compound & symmetry & functional & predicted electronic band gap [eV] \\
\hline
HgTlMgNaS$_4$ & I-42m & ML-HSE06 & 1.91 \\
Ga2P2LiF & P63/m & ML-HSE06 & 2.38 \\